Task: estimate the ML-HSE06 hybrid DFT result for the V_Sb defect in O₅SbTa (P2₁2₁2₁) (remark: further charges may be stable).
Answer: transition level ε(0/+) measured from the VBM 1.6 eV

Task: estimate the ML-r2SCAN+rVV10 with HSE06 band edges result for Si on Mg's site in Mg2CdSiSe4 (I-42m) (remark: further charges may be stable).
Answer: transition level ε(0/+) measured from the VBM 1.1 eV

Q: What does ML-HSE06 hybrid DFT give for the Teᵢ defect in CuTe₂Tm (R3̄m) (remark: further charges may be stable; 4f levels left out)?
A: The transition level ε(0/+) measured from the VBM is 0.1 eV.

Task: estimate the ML-r2SCAN with HSE06 band edges result for P vacancy in SrCuGaP2 (P-1) (remark: further charges may be stable).
Answer: transition level ε(0/+) measured from the VBM 0.5 eV

Task: estimate the ML-HSE06 hybrid DFT result for the Li_Ca defect in CaGeMg (Pnma) (remark: further charges may be stable).
Answer: transition level ε(0/+) measured from the VBM 0.0 eV

Q: What does ML-DD-RSH-CAM give for the Er_Ca defect in beta-calcium tetraborate (remark: further charges may be stable; 4f levels left out)?
A: The transition level ε(0/+) measured from the VBM is 8.2 eV.

Q: What does ML-HSE06 hybrid DFT give for the Hᵢ defect in Mo₂O₁₁P₂ (Pnma) (remark: further charges may be stable)?
A: The transition level ε(0/+) measured from the VBM is 2.9 eV.

Task: estimate the ML-r2SCAN+rVV10 with HSE06 band edges result for Ge on Sn's site in Cs3Hg2SnBi (P21/m) (remark: further charges may be stable).
Answer: transition level ε(0/+) measured from the VBM 0.0 eV